Machine-learning estimates, not calculations

crystal	theory	remark	result
cubic CaTe(100) covered by cubic Nb₃Sn(110)	surrogate r2SCAN+rVV10	this method failed a lab check: work of separation	work per unit area to separate the interface into two free surfaces 1.42 J/m²
rhombohedral TlBiS₂(0001) covered by hexagonal CdS(0001)B	surrogate r2SCAN+rVV10	-	work per unit area to separate the interface into two free surfaces 0.62 J/m²
cubic TmNiSb(100) covered by rhombohedral B₆P(101̄1)	surrogate r2SCAN+rVV10	-	work per unit area to separate the interface into two free surfaces 2.64 J/m²
tetragonal ZrO₂(101) covered by cubic Pb(111)	surrogate r2SCAN+rVV10	this method failed a lab check: work of separation	work per unit area to separate the interface into two free surfaces 0.58 J/m²
orthorhombic Pd₇Se₄(010) covered by tetragonal Mo₂N(101)	surrogate r2SCAN+rVV10	-	work per unit area to separate the interface into two free surfaces 3.98 J/m²
orthorhombic CrB(010) covered by rhombohedral Bi(0001)	surrogate r2SCAN+rVV10	-	work per unit area to separate the interface into two free surfaces 1.95 J/m²
Rh(001)–rock salt-structured KBr(001) interface	surrogate r2SCAN+rVV10	this method failed a lab check: a work of adhesion's change between two substrates	reversible work per unit area to separate the interface into two free surfaces 0.63 J/m²
cubic CsCl(110) covered by cubic Co₂FeAl(110)	surrogate r2SCAN+rVV10	this method failed a lab check: work of separation	work per unit area to separate the interface into two free surfaces 0.41 J/m²
hexagonal GaN(101̄0) covered by hexagonal WS₂(0001)	surrogate r2SCAN+rVV10	-	work per unit area to separate the interface into two free surfaces 0.39 J/m²
cubic CaS(100) covered by hexagonal NbSi₂(0001)	surrogate r2SCAN+rVV10	this method failed a lab check: work of separation	work per unit area to separate the interface into two free surfaces 1.18 J/m²
monoclinic Pt₃Si(110) covered by cubic LaSn₃(100)	surrogate r2SCAN+rVV10	-	work per unit area to separate the interface into two free surfaces 2.78 J/m²
tetragonal CuInS₂(110) covered by cubic HoRh(110)	surrogate r2SCAN+rVV10	this method failed a lab check: work of separation	work per unit area to separate the interface into two free surfaces 2.04 J/m²
cubic Pt(110) covered by tetragonal MnGa(001)	surrogate r2SCAN+rVV10	-	work per unit area to separate the interface into two free surfaces 5.17 J/m²
orthorhombic SiS₂(010) covered by hexagonal Ti₃AlC₂(0001)	surrogate r2SCAN+rVV10	this method failed a lab check: work of separation	work per unit area to separate the interface into two free surfaces 2.78 J/m²
cubic Pd(100) covered by cubic HoS(100)	surrogate r2SCAN+rVV10	-	work per unit area to separate the interface into two free surfaces 2.89 J/m²
cubic Na(100) covered by cubic NdTe(100)	surrogate r2SCAN+rVV10	-	work per unit area to separate the interface into two free surfaces 0.43 J/m²